amorphous Fe72Zr14Co14
functional: ML-r²SCAN
remark: a learned potential made the glass
dens.: 7.64 g/cc

a-Zr0.66Si0.23Al0.11O1.94
functional: ML-r²SCAN+rVV10
remark: a learned potential made the glass
dens.: 4.54 g/cc

amorphous Sn66Al28Zn6 oxide
functional: ML-r²SCAN+rVV10
remark: a learned potential made the glass
dens.: 5.84 g/cc

a-Nb0.65Ti0.21Ta0.1Zr0.04O2.38
functional: ML-r²SCAN+rVV10
remark: a learned potential made the glass
dens.: 4.60 g/cc

a-Ag0.54Ge0.39Te0.07
functional: ML-r²SCAN+rVV10
remark: a learned potential made the glass
dens.: 7.83 g/cc

a-Te0.42Se0.32Ge0.26
functional: ML-r²SCAN+rVV10
remark: a learned potential made the glass
dens.: 4.89 g/cc

amorphous Zr26B19Ta48Mo7
functional: ML-r²SCAN
remark: a learned potential made the glass
dens.: 11.58 g/cc

amorphous Si49La29Al22 oxide
functional: ML-r²SCAN+rVV10
remark: a learned potential made the glass
dens.: 3.84 g/cc